These calculated values have been blurred a little, so none is exact.

Applied to the Se dopant occupying Si site 1 in layer 3 of an amorphous Ti0.33(Si,Ge)0.67 contact to Si0.5Ge0.5 (3 Ge and 1 Si nearest neighbors, sample 4), approximate HSE06+SOC gives the shift of the electron barrier as -0.5 eV.
When the arsenic dopant replacing silicon at site 4 of atomic plane 3 (coordinated by 4 Si) at the interface between silicon and amorphous Ti0.50Si0.50, sample 14 is treated with approximate HSE06+SOC, the shift of the electron barrier is about -0.06 eV.
Note on Al substituting for Si on the film side of the a-Ti0.50(Si,Ge)0.50/Si0.5Ge0.5 contact (site 3, coordinated to 3 Ti, 1 Ge and 2 Si, sample 17): shift of the electron barrier with approximate r2SCAN (VASP, unrelaxed) is about 0.08 eV.
With approximate r2SCAN (VASP, relaxed), the shift of the electron barrier for the sulfur dopant replacing silicon at film site 5, next to 6 Ti and 2 Si atoms, in sample 6 of an amorphous Ti0.50Si0.50 contact to silicon is about 0.0 eV.
Approximate r2SCAN (Ansatz, on VASP's structure) shift of the electron barrier for the boron dopant replacing silicon at site 2 of atomic plane 3 (coordinated by 4 Si) at the interface between silicon and amorphous Hf0.50Si0.50, sample 1: about 0.6 eV.
Going by approximate r2SCAN (VASP, relaxed), the shift of the electron barrier for the phosphorus dopant replacing silicon at site 1 of atomic plane 5 (coordinated by 4 Si) at the interface between silicon and amorphous Ti0.50Si0.50, sample 17 should be about -0.80 eV.
The table lists the approximate r2SCAN (VASP, unrelaxed) shift of the electron barrier for B for Si in plane 2 (site 1, with 4 Si as neighbours) at a contact of amorphous Ti0.50Si0.50 on Si, sample 14 as about 0.16 eV.
The approximate r2SCAN (VASP, relaxed) result for the shift of the electron barrier of the aluminum dopant replacing silicon at site 1 of atomic plane 4 (coordinated by 4 Si) at the interface between silicon and amorphous Mo0.33Si0.67, sample 1 is about 0.64 eV.
We report the approximate r2SCAN (Ansatz, on VASP's structure) shift of the electron barrier for the As dopant occupying Si site 2 in layer 3 of an amorphous Ti0.50(Si,Ge)0.50 contact to Si0.5Ge0.5 (2 Ge and 2 Si nearest neighbors, sample 12) as -0.85 eV.
For reference, the approximate HSE06+SOC shift of the electron barrier for Si0.5Ge0.5 contacted by amorphous Ti0.50(Si,Ge)0.50 (wide sample 2) with Sn in place of Ge at site 8 of plane 5 (neighboring atoms: 1 Ge, 3 Si) is about 0.12 eV.
